Q: What does an ML model of a dielectric-dependent hybrid + SOC give for the PbZrxTi1−xO3 (x = 0.25)/LaAlxLu1−xO3 (x = 0.25) heterojunction, pseudomorphic on PbZr0.25Ti0.75O3(001) (remark: this method failed a lab check)?
A: The valence-band offset (PbZr0.25Ti0.75O3 minus LaAl0.25Lu0.75O3) is 0.47 eV.